# Neural-network predictions for possibly hypothetical materials (not first-principles results)

MoRb₃Cl₆ (No. 14); ML-r2SCAN+U+rVV10; hole eff. mass: 14.1 mₑ
NbTlCl₆ (No. 15); ML-r2SCAN+rVV10; hole eff. mass: 2.68 mₑ
TiCs₂Se₂O (No. 82); ML-r2SCAN+rVV10; hole eff. mass: 2.26 mₑ
Mg₁₅PbTe₁₆ (No. 115); ML-DFT-r2SCAN; hole eff. mass: 0.96 mₑ